Estimated by a model fitted to DFT

α-alumina in R3̄c, Cd_{Al}–As_{O} pair / ML-predicted HSE / association energy for (As_{O}–Cd_{Al})• from As_{O}•• + Cd_{Al}′ (> 0 is attractive): 1.57 eV
rocksalt magnesium oxide, Coᵢ–Sc_{Mg} pair / surrogate HSE / association energy for Fermi level at the conduction band minimum (> 0 is attractive): 0.75 eV
4H-silicon carbide, Sn_{Si}–Mg_{C} pair / ML-predicted HSE (remark: shallow levels aren't counted) / (2-/-) charge transition level above the VBM: 2.2 eV
HfO₂ (hafnium oxide) in Pca2₁, Mg_{Hf}–Lu_{Hf} pair / estimated HSE / association energy for (Lu_{Hf}–Mg_{Hf})′ from Lu_{Hf}′ + Mg_{Hf}× (> 0 is attractive): 0.6 eV
low quartz (silica), Naᵢ–v_{Si} pair / ML-HSE (remark: shallow levels aren't counted) / (3-/2-) charge transition level below the CBM: 2.82 eV
diamond cubic silicon, Se_{Si}–Ag_{Si} pair / ML-predicted HSE / association energy for Fermi level at the valence band maximum (> 0 is attractive): 1.08 eV
β-silicon nitride, interstitial zinc diffusion, q=0 / surrogate HSE / migration barrier: 0.13 eV
alpha-quartz germanium dioxide in P3₁21, W_{Ge}–W_{Ge} pair / ML-estimated HSE (remark: shallow levels aren't counted) / (2+/4+) charge transition level below the CBM: 3.69 eV
cubic diamond (carbon), Liᵢ–Be_{C} pair / estimated HSE / association energy for Fermi level in the middle of the gap (> 0 is attractive): 3.87 eV
WC-type tantalum nitride, diffusion of the La_{Ta}-v_{Ta} complex / ML-estimated r²SCAN / migration barrier: 4.21 eV
monoclinic zirconia in P2₁/c, In_{Zr}–Cl_{O} pair / estimated HSE / association energy for (Cl_{O}–In_{Zr})× from Cl_{O}• + In_{Zr}′ (> 0 is attractive): 0.88 eV
zincblende boron arsenide, interstitial vanadium diffusion, q=+2 / ML-r²SCAN / migration barrier: 2.82 eV
zircon-type hafnium silicate, diffusion of the N_{O}-v_{O} complex, q=0 / ML-r²SCAN / migration barrier: 3.14 eV
fluorite calcium fluoride, Sb_{Ca}–As_{F} pair / estimated HSE / association energy for (As_{F}–Sb_{Ca})′′′′′ from As_{F}′′ + Sb_{Ca}′′′ (> 0 is attractive): -0.52 eV
beta-gallium oxide, Sr_{Ga}–Lu_{Ga} pair / surrogate HSE (remark: shallow levels aren't counted) / (0/+) charge transition level above the VBM: 0.64 eV
rutile tin dioxide, Li_{Sn}–Li_{Sn} pair / ML-HSE (remark: shallow levels aren't counted) / (0/+) charge transition level above the VBM: 0.35 eV
wurtzite gallium nitride, I_{N}–Ge_{Ga} pair / estimated HSE / association energy for (Ge_{Ga}–I_{N})••• from Ge_{Ga}• + I_{N}•• (> 0 is attractive): -1.18 eV
GaP in F-43m, As migration by the interstitial mechanism, zinc-blende, charge +2 / estimated HSE / migration barrier: 1.01 eV
garnet YAG, interstitial tungsten diffusion, q=+3 / estimated r²SCAN / migration barrier: 1.6 eV
c-indium oxide, Mo_{In}–Al_{In} pair / surrogate HSE / association energy for (Al_{In}–Mo_{In})••• from Al_{In}× + Mo_{In}••• (> 0 is attractive): 0.2 eV
CuAu-I ordered In₀.₅Ga₀.₅As, Sb_{In}–N_{As} pair, compositionally ordered alloy / ML-HSE (remark: shallow levels aren't counted) / (0/+) charge transition level above the VBM: 0.36 eV
w-aluminum nitride, Sc_{Al}–Fe_{Al} pair / ML-HSE / association energy for (Fe_{Al}–Sc_{Al})′ from Fe_{Al}′ + Sc_{Al}× (> 0 is attractive): 0.16 eV
ordered Hf₀.₅Zr₀.₅O₂ in Pc, v_{Zr}–Zn_{Hf} pair, compositionally ordered alloy / ML-HSE / association energy for (Zn_{Hf}–v_{Zr})′′ from Zn_{Hf}′′ + v_{Zr}× (> 0 is attractive): 0.79 eV
rhombohedral yttrium oxyfluoride, diffusion of the W_{Y}-v_{Y} complex, q=0 / ML-r²SCAN / migration barrier: 3.57 eV
rutile TiO2 in P42/mnm, Be on Ti's site next to Sc on Ti's site / surrogate HSE (remark: shallow levels aren't counted) / (-/0) charge transition level above the VBM: 0.48 eV
alpha-tin monoxide, Oᵢ–B_{Sn} pair / estimated HSE / association energy for (B_{Sn}–Oᵢ)′ from B_{Sn}′ + Oᵢ× (> 0 is attractive): 0.93 eV
rhombohedral perovskite lanthanum aluminate, Cuᵢ–F_{O} pair / ML-predicted HSE (remark: shallow levels aren't counted) / (2+/3+) charge transition level above the VBM: 2.01 eV
diamond-cubic germanium in Fd3̄m, v_{Ge}–Ti_{Ge} pair / ML-HSE / association energy for Fermi level in the middle of the gap (> 0 is attractive): 0.95 eV
sinoite (disilicon dinitride oxide), v_{O}–Na_{Si} pair / ML-estimated HSE (remark: shallow levels aren't counted) / (2-/-) charge transition level above the VBM: 3.35 eV
hexagonal La2O3 in P-3m1, C on La's site next to interstitial F / ML-predicted HSE (remark: shallow levels aren't counted) / (6-/4-) charge transition level above the VBM: 4.58 eV
zincblende zinc sulfide in F4̄3m, O_{S}–Cl_{S} pair / estimated HSE / association energy for Fermi level in the middle of the gap (> 0 is attractive): 0.15 eV
2H-molybdenum disulfide, Crᵢ–F_{S} pair / estimated HSE (remark: shallow levels aren't counted) / (-/0) charge transition level below the CBM: 0.07 eV